According to ML-HSE, trigonal Li₂PbZn₃O₆ (space group P31m) has a clamped-ion dielectric permittivity ε(∞) of 4.0.
At the ML-r²SCAN level, monoclinic bismuth vanadate (BiVO₄) (space group P2₁/c) shows an electronic dielectric permittivity ε_el (r2SCAN meta-GGA) of 5.3.